Estimated by a model fitted to DFT

With ML-r2SCAN+rVV10, we obtain for hexagonal Ti2AlC(0001) deposited on TiSi2-type RuAl2(001) (remark: this method failed a lab check: work of separation) an interfacial work of separation of 4.28 J/m2.